Estimates for ideal, clean interfaces

Im-3m Mo(110) on I4/mmm MoSi2(001)
functional: estimated r2SCAN+rVV10
work of separation: 4.63 J/m²

Imma BaAg2(011) on Cmce LaOS(110)
functional: estimated r2SCAN+rVV10
remark: this method failed a lab check: work of separation
work of separation: 1.84 J/m²

Rh(111)/V-ended cubic perovskite-type SrVO3(001) interface
functional: estimated r2SCAN+rVV10
remark: this method has passed no lab check, and failed one on pairs that react
work of separation: 1.85 J/m²

TiAl(101)/Cu2CdSnS4(001)
functional: estimated r2SCAN+rVV10
remark: this method failed a lab check: work of separation
work of separation: 1.99 J/m²

Cr5B3(001)/BaWO4(001)
functional: estimated r2SCAN+rVV10
remark: this method failed a lab check: work of separation
work of separation: 1.86 J/m²

Mo2N(001)/GdSb(100)
functional: estimated r2SCAN+rVV10
work of separation: 3.05 J/m²

Hf3Te2(001)/c-BN(100)
functional: estimated r2SCAN+rVV10
remark: this method failed a lab check: work of separation
work of separation: 0.8 J/m²

Pd3Te2(021)/Ta2Si(211)
functional: estimated r2SCAN+rVV10
work of separation: 3.14 J/m²

Sb2Te(0001)/BiI3(0001)
functional: estimated r2SCAN+rVV10
remark: this method failed a lab check: work of separation
work of separation: 0.28 J/m²

Sn(110)/TiAl3(101)
functional: estimated r2SCAN+rVV10
work of separation: 2.26 J/m²

Pm-3m Cu3Au(100) on I4/mcm Ta2B(001)
functional: estimated r2SCAN+rVV10
work of separation: 4.45 J/m²

δ-NbN(100)/BAs(100)
functional: estimated r2SCAN+rVV10
remark: this method failed a lab check: work of separation
work of separation: 1.91 J/m²

Fm-3m Rh(111) on Pbcn Mo2C(010)
functional: estimated r2SCAN+rVV10
work of separation: 5.2 J/m²

ZrMo2O8(11-1)/ZnF2(110)
functional: estimated r2SCAN+rVV10
work of separation: 0.83 J/m²

CoAl(110)/anti-rutile-type Ti2N(101) interface
functional: estimated r2SCAN+rVV10
remark: this method has passed no lab check, and failed one on pairs that react
work of separation: 3.11 J/m²

IrAs3(100)/CsAu(100)
functional: estimated r2SCAN+rVV10
work of separation: 1.18 J/m²

P21/m Ta2Se3(10-1) on Fm-3m Co2FeAl(110)
functional: estimated r2SCAN+rVV10
work of separation: 1.45 J/m²

Fm-3m Rh(110) on R-3m NaYS2(10-14)
functional: estimated r2SCAN+rVV10
remark: this method failed a lab check: work of separation
work of separation: 2.12 J/m²

Ni3C(01-12)/Cr3C(001)
functional: estimated r2SCAN+rVV10
work of separation: 5.04 J/m²

TiAl3(001)/CeO2(111)
functional: estimated r2SCAN+rVV10
remark: this method failed a lab check: work of separation
work of separation: 2.2 J/m²

FeRh(110)/ScAl3(100)
functional: estimated r2SCAN+rVV10
work of separation: 3.66 J/m²

Fm-3m Au(100) on I4/mmm Pt2Si(100)
functional: estimated r2SCAN+rVV10
work of separation: 2.74 J/m²

ZrW2(111)/MgV2O6(001)
functional: estimated r2SCAN+rVV10
remark: this method failed a lab check: work of separation
work of separation: 3.46 J/m²

ScSe(100)/InTe(100)
functional: estimated r2SCAN+rVV10
work of separation: 0.86 J/m²

NiSi2(110)/FeCo(110)
functional: estimated r2SCAN+rVV10
work of separation: 4.01 J/m²

P63/mmc Hf(10-11) on P63/mmc Co(10-10)
functional: estimated r2SCAN+rVV10
work of separation: 4.48 J/m²

B6O(10-11)/MgTe(10-10)
functional: estimated r2SCAN+rVV10
work of separation: 1.6 J/m²

HoTl(110)/SiGe(110)
functional: estimated r2SCAN+rVV10
remark: this method failed a lab check: work of separation
work of separation: 2.37 J/m²

P63/mmc Os(10-10) on P-3m1 Co2AlSi2(0001)
functional: estimated r2SCAN+rVV10
work of separation: 4.36 J/m²

LuMg(100)/MgWO4(110)
functional: estimated r2SCAN+rVV10
remark: this method failed a lab check: work of separation
work of separation: 2.72 J/m²

FeRh(100)/LiZn(111)
functional: estimated r2SCAN+rVV10
work of separation: 2.49 J/m²

C2/m CoGe(110) on Fm-3m Au(100)
functional: estimated r2SCAN+rVV10
work of separation: 2.56 J/m²